Machine-learning estimates for materials that may not exist:

- a-Y20As11Se69: ML-HSE06 hybrid DFT (remark: a learned potential made the glass) estimated band gap excluding tail states 2.20 eV
- amorphous Ga55Se38Ti7 oxynitride with 16% N: ML-r2SCAN meta-GGA (remark: a learned potential made the glass) estimated Eg (with band tails) 2.64 eV
- a-(SiO2)0.897(Ta2O5)0.081(TiO2)0.022: ML-r2SCAN meta-GGA (remark: a learned potential made the glass) estimated Eg (with band tails) 4.29 eV
- amorphous Mn59Si25Mg16 oxide: ML-r2SCAN meta-GGA (remark: a learned potential made the glass) estimated Eg (with band tails) 2.39 eV
- amorphous S51Y36Sr13 oxide: ML-HSE06 hybrid DFT (remark: a learned potential made the glass) estimated Eg (with band tails) 5.61 eV
- a-Si7Sb24S69: ML-HSE06 hybrid DFT (remark: a learned potential made the glass) estimated band gap excluding tail states 2.32 eV
- amorphous As36Sb15S49: ML-r2SCAN+D3 (remark: a learned potential made the glass) estimated band gap excluding tail states 1.80 eV
- amorphous Sb92La8 oxide: ML-r2SCAN meta-GGA (remark: a learned potential made the glass) estimated Eg (with band tails) 2.42 eV
- amorphous Mg35Al33Ta22Si10 oxide: ML-HSE06 hybrid DFT (remark: a learned potential made the glass) estimated Eg (with band tails) 5.16 eV
- amorphous As58Ta36Al6 oxynitride with 31% N: ML-r2SCAN meta-GGA (remark: a learned potential made the glass) estimated Eg (with band tails) 2.39 eV
- melt-quenched amorphous silicon titanium yttrium oxide (Ti/(Si+Ti+Y) = 0.17, Y/(Si+Ti+Y) = 0.1): ML-r2SCAN meta-GGA (remark: a learned potential made the glass) estimated Eg (with band tails) 3.47 eV
- amorphous Sb23Ge24Se53: ML-HSE06 hybrid DFT (remark: a learned potential made the glass) estimated band gap excluding tail states 1.76 eV